Learned estimates of DFT results (not first-principles results).

ML-DFT-r2SCAN predicts that VIrP (Pnma) (remark: probably metallic, and in good metals electrons carry most of the heat) has a minimum lattice thermal conductivity of 1.21 W/m-K.
ML-DFT-r2SCAN gives Ag2Sr3Ti (P4/mmm, No. 123) (remark: probably metallic, and in good metals electrons carry most of the heat) a minimum lattice thermal conductivity of 0.386 W/m-K.
ML-r²SCAN+U predicts that AlFeO6Sb (P-3, No. 147) has a minimum lattice thermal conductivity of 1.94 W/m-K.
ML-DFT-r2SCAN gives Ho2N2Ni (P63/mmc, No. 194) (remark: probably metallic, and in good metals electrons carry most of the heat) a minimum lattice thermal conductivity of 1.10 W/m-K.
ML-DFT-r2SCAN gives Mg12Mo3Ti9Zn2 (P-6m2, No. 187) (remark: probably metallic, and in good metals electrons carry most of the heat) a minimum lattice thermal conductivity of 0.96 W/m-K.
ML-DFT-r2SCAN predicts that AgGe3Os2 (P-43m, No. 215) (remark: probably metallic, and in good metals electrons carry most of the heat) has a minimum lattice thermal conductivity of 0.785 W/m-K.
ML-DFT-r2SCAN gives CuFeN (P4/mmm, No. 123) (remark: probably metallic, and in good metals electrons carry most of the heat) a minimum lattice thermal conductivity of 1.30 W/m-K.
ML-DFT-r2SCAN predicts that Br2SbZr (Cmcm, No. 63) (remark: probably metallic, and in good metals electrons carry most of the heat) has a minimum lattice thermal conductivity of 0.339 W/m-K.
ML-DFT-r2SCAN gives B4Ga3O12Y (R32, No. 155) a minimum lattice thermal conductivity of 1.92 W/m-K.
ML-DFT-r2SCAN gives Ca2Fe3Pd15Sr3 (Cm, No. 8) (remark: probably metallic, and in good metals electrons carry most of the heat) a minimum lattice thermal conductivity of 0.694 W/m-K.
ML-DFT-r2SCAN gives ScNi3As (C2/m) (remark: probably metallic, and in good metals electrons carry most of the heat) a minimum lattice thermal conductivity of 1.13 W/m-K.
ML-DFT-r2SCAN gives Sr2CaCuAgGe3 (P4/mmm) (remark: probably metallic, and in good metals electrons carry most of the heat) a minimum lattice thermal conductivity of 0.582 W/m-K.